Calculated results with some random noise added

approximate r2SCAN gives Br_int in charge state +1 in α-Al2O3 a migration enthalpy (in all three dimensions) of 1.38 eV. approximate HSE06 predicts that a vacant O site immediately neighbouring the Ta_Hf substitutional defect in HfZrO4 (Pc) (an ordered alloy) (remark: some electrons of Ta_Hf(-3) may be the host's own) has a reaction energy gain for Ta_Hf(-3) + v_O(0) → Ta_Hf–v_O(-3) of 1.04 eV. approximate HSE06 gives Se on C moving with a neighbouring V_C carrying total charge 0 in C (Fd-3m) (diamond-cubic) (remark: r2SCAN's barrier changed by +0.40 eV from the smaller supercell to the larger, so it may not be converged in the cell's size; The program warned of excitonic_instability at the lowest form or on the highest hop, so an electronic state may not be the lowest; At the highest saddle the closed shell isn't the lowest electronic state) a hopping barrier for long-range diffusion (in all three dimensions) of 8.85 eV. approximate HSE06 predicts that substitutional Ca on the Al site and the Hf_Al substitutional defect side by side in wurtzite AlN (P63mc) (remark: at or just beyond a band edge in HSE06) has a transition level below conduction band (-1/-2) of 0.09 eV. approximate HSE06 gives the Al_Hf substitutional defect next to substitutional Ca on the Hf site in m-HfO2 a binding energy of the complex formed via Al_Hf(-1) + Ca_Hf(-2) → Al_Hf–Ca_Hf(-3) of 0.01 eV. approximate HSE06 predicts that the Si_Ga substitutional defect in the first coordination shell of substitutional Zn on the Ga site in zinc-blende GaAs has a binding energy associated with Si_Ga(+1) + Zn_Ga(-1) → Si_Ga–Zn_Ga(0) of 0.04 eV. approximate HSE06 predicts that a single O vacancy and the V_O defect side by side in bixbyite In2O3 has a binding energy (positive if they attract) (between neutral defects) of 0.79 eV. approximate HSE06 predicts that interstitial F next to interstitial F in SiGe, ordered as zinc blende (the real alloy is random) (remark: F_i–F_i(0) can rearrange into a lower defect; F_i(+1) can rearrange into a lower defect; F_i can rearrange into a lower defect) has a binding energy for E_F pinned at the valence band's top of -0.09 eV.